Estimates from a network trained on simulations for possibly hypothetical materials:

Calculations on the TiPt₃/Si(110) interface with ML-r²SCAN with HSE06 band edges (remark: this method failed a lab check) yield a Schottky barrier to the conduction band of 0.64 eV.